Surrogate-model predictions

When Ta substituting for Hf with the Hf-on-O substitution as its nearest neighbour in HfZrO4 (Pc) (an ordered alloy) is calculated with ML-estimated HSE06, the energy released by the reaction Hf_O(-2) + Ta_Hf(-3) → Hf_O–Ta_Hf(-5) is 1.44 eV.

We ran ML-HSE06 on the Se_As-Ni_i pair in zinc-blende AlAs and found that its binding energy of the pair in charge state -1 is 0.08 eV.

When the Sn-on-Ge substitution and the Ge vacancy side by side in rutile GeO2 (P42/mnm) is calculated with surrogate HSE06, the Fermi-level-dependent binding energy at mid-gap is 0.4 eV.

We ran surrogate HSE06 on Sn substituting for Al next to a vacancy on the O site in theta-Al2O3 (C2/m) and found that its binding energy in the neutral charge state is 2.06 eV.

We ran ML-HSE06 on a nearest-neighbor pair of a Br_N substitution and substitutional arsenic on the gallium sublattice in α-GaN and found that its pair binding energy at total charge +2 is 0.79 eV.

We ran ML-predicted HSE06 on a nearest-neighbor pair of an extra, interstitial Mn atom and substitutional Zn on the Ga sublattice in zinc-blende GaP and found that its binding energy (positive if they attract) (Zn_Ga(-1) + Mn_i(+1) → Zn_Ga–Mn_i(0)) is 0.7 eV.

We ran estimated HSE06 on the Al_Ti-Cl_O pair in anatase (TiO2) and found that its binding energy (positive if they attract) (Al_Ti(-1) + Cl_O(+1) → Al_Ti–Cl_O(0)) is 0.58 eV.

When an In atom occupying a C site beside Be in place of one C atom in cubic diamond (C) is calculated with ML-predicted HSE06, the defect-pair binding energy for Be_C(-1) + In_C(-1) → Be_C–In_C(-2) is 1.19 eV.

We ran surrogate HSE06 on P occupying one N site adjacent to the Ca-on-B substitution in cubic BN and found that its neutral-state association energy is 0.68 eV.

We ran estimated HSE06 on one Mg atom in place of a host Ga atom directly beside one Hf atom in place of a host Ga atom in zinc-blende GaSb (F-43m) and found that its binding energy with pair and constituents neutral is 1 eV.

We ran ML-HSE06 on a single I atom replacing O directly beside Ga substituting for O in β-Ga2O3 and found that its binding energy (positive if they attract) (Ga_O(+3) + I_O(+1) → Ga_O–I_O(+4)) is -0.37 eV.

When a Mn interstitial defect complexed with a vanadium interstitial defect in 4H-SiC (P63mc, No. 186) is calculated with ML-hybrid DFT (HSE06), the pairing energy (Fermi energy at the conduction band edge, positive if bound) is 1.48 eV.